crystal; space group; case; functional; ionization energy [eV]
BeSiSr2; Pna21; (120) surface; ML-r²SCAN; 2.42